formula; symmetry; case; functional; remark; result
non-crystalline 82.4HfO₂·17.6B₂O₃; -; -; ML-r2SCAN+rVV10; a learned potential made the glass; E 125 GPa
Ca₂ScO₃F(102); P4/nmm; from the bulk band edges; ML-HSE06 hybrid DFT; -; VBM depth below vacuum 5.31 eV
Cu₂SnO₅; P2/c; O vacancy migration, ion charge: -2, path: the easiest; ML-r2SCAN on a learned potential's paths; -; migration barrier 1.06 eV
non-crystalline Al₃₈P₁₀C₁₅N₃₇ (2.835 g/cm3); -; -; ML-r2SCAN meta-GGA; a learned potential made the glass; static dielectric constant ε0 9.0